Neither calculated nor measured, every value below is a machine-learned model's estimate of what the named method would find. Some random noise has been added.

The predicted binding energy (cost of moving the two defects far apart, all species neutral) for Sc occupying one W site paired with C occupying one S site at nearest-neighbour distance in 1L WS2, using ML-predicted hybrid DFT (HSE06), is 1.0 eV.
The ML-predicted hybrid DFT (HSE06) value of the pair binding energy (energy released on pairing) for neutral pair from neutral constituents for a nearest-neighbor Li_i–Sc_Si pair in zinc-blende SiGe (atomically ordered alloy) is 1.70 eV.
The ML-predicted r2SCAN+rVV10 result for the interfacial work of separation of the Ir(111)/Ta2C(0001) boundary decorated with H at 2/3 monolayer coverage (remark: this method has passed no lab check, and failed one on pairs that react) is 4.0 J/m2.
Question: For Al on Si's site next to C on Si's site in diamond cubic Si (Fd-3m), what is the pairing energy for neutral pair from neutral constituents (isolated defects minus complex) in ML-predicted hybrid DFT (HSE06)? Answer: 0.9 eV.
Within the ML-predicted r2SCAN+rVV10 approximation, the work of separation (relaxed separated slabs minus the joined interface, per unit area, with the impurity on its preferred side) for the Co(0001)/ZrSiO4(100) interface after the addition of a sheet density of 7.6e14 S atoms per cm² (remark: this method failed a lab check: a work of adhesion's change between two substrates) takes the value 0.4 J/m2.
Checked the ML-predicted r2SCAN+rVV10 separation energy per unit area (after relaxation, impurity kept on the side that minimizes the energy) for TiN(001) deposited over 2.7 Al atoms per square nanometre on TaSi2(10-11) (remark: this method has passed no lab check, and failed one on pairs that react) and got 1.55 J/m2.
In the ML-predicted DFT (r2SCAN) description of the Cu_i defect at the interface between Hf5Si3 and Si(111) (remark: an idealized interface), the segregation energy (energy change on moving the dopant from inside the semiconductor to its most stable interface site) is -1.62 eV.
Evaluating the pair binding energy (neutral pair from neutral constituents, isolated defects minus complex) for Mg on Si's site next to interstitial Hf in zinc-blende SiGe (F-43m, an ordered alloy) with ML-predicted hybrid DFT (HSE06) gives 2.2 eV.
ML-predicted DFT (r2SCAN) minimum segregation energy (interface minus semiconductor interior, at the most favourable site) for interstitial Mo at the interface of Sc3Si5 on Si(001) (remark: an idealized interface): -2.0 eV.
For reference, the ML-predicted r2SCAN+rVV10 work of separation (relaxed separated slabs minus the joined interface, per unit area, with the impurity on its preferred side) for a layer of Cu(111) on a substrate of ε-TaN-structured TaN(11-20) with 3.8 Cr atoms per square nanometre sandwiched between them (remark: this method has passed no lab check, and failed one on pairs that react) is 1.5 J/m2.
What does ML-predicted r2SCAN+rVV10 give for the relaxed separation work of ScB2(10-11) coated with RuAl(110), with Zr at 9.6 atoms per nm² at the boundary (remark: this method has passed no lab check, and failed one on pairs that react)? about 3.6 J/m2.
The pair binding energy (energy of the isolated neutral defects minus that of the neutral pair) for the nearest-neighbour configuration of As on the S sublattice and Se on the S sublattice in 1L WS2, according to ML-predicted hybrid DFT (HSE06), is about 0.34 eV.
For an overlayer of Rh(001) on PdCoO2(01-12) with S at 0.58 monolayer coverage at the buried interface (remark: this method has passed no lab check, and failed one on pairs that react), the work of separation expected from ML-predicted r2SCAN+rVV10 is 0.9 J/m2.
Estimated interstitial trapping energy for diamond cubic Si containing the Na_i defect attached to a complex of one vacancy and two B on adjoining lattice sites (remark: all defects neutral) (ML-predicted hybrid DFT (HSE06)): about 3.4 eV.
